TiNi4As2 (space group P42/mnm) by ML-r²SCAN, quasi-harmonic to first order → mean linear thermal expansion coefficient at 300 K from r2SCAN 12.6 ppm/K
amorphous Al82Hf18 oxynitride with 19% N by ML-r2SCAN (remark: a learned potential made the glass) → low-frequency dielectric constant 11.1
copper niobium sulfide (space group #215), Cu on the Nb site by ML-r²SCAN with HSE06 band edges (remark: further charges may be stable) → charge-state transition level (-/0) referenced to the VBM 1.17 eV
V3Ir (space group #223), Ir–V antisite pair, charge: 0 by ML-r2SCAN → total energy change on exchanging the positions of two nearby atoms 1.64 eV
Si31S38Sb31 glass by an ML model of a learned potential → density ρ 3.19 g/cm³
K3Zn4F12 (space group #204) by ML-r2SCAN (remark: without LO-TO splitting) → highest phonon wavenumber at q = 0 (without LO–TO splitting) 466 cm^-1
Au(111)/Ca-terminated CaZrO3(010) (orthorhombic perovskite structure) interface by ML-r²SCAN+rVV10 with HSE06 band edges → φBn 3.02 eV
MgAlBO4 (space group #10) by ML-r2SCAN → G 121 GPa
hafnium metal (space group #191), isolated Al impurity by ML-r2SCAN → solution energy E_sol (elemental solute reference) -0.53 eV
InPaO4 (space group #13) by ML-HSE06 → static dielectric constant 19.1
amorphous HfSnO4–InGaSb2 interface by ML-r²SCAN with hybrid band edges (remark: a learned potential made the glass; this method failed a lab check) → conduction band offset ΔEc (positive if lower in InGaSb2) 1.16 eV
crystalline Sc on amorphous ZrO2, with 7 O/nm² at the interface by ML-r2SCAN (remark: a learned potential made the glass; this method failed a lab check) → effective work function 3.43 eV
In0.3125Al0.6875Sb/CdSe0.9375Te0.0625 grown on AlSb(001) by ML-HSE06 with spin–orbit coupling (remark: this method failed a lab check) → conduction band offset ΔEc (positive if lower in In0.3125Al0.6875Sb) -1.24 eV
kesterite copper zinc tin sulfide, substitutional Al on the Sn site by ML-HSE06 (remark: further charges may be stable) → charge-state transition level (-/0) referenced to the VBM 0.06 eV
BNO4 (space group #57) by ML-r²SCAN+rVV10 → G 12.8 GPa
(10-1)-oriented Mg2CrSbO6 surface (space group #14), from the bulk band edges by ML-HSE06 → valence band maximum below the vacuum level 6.99 eV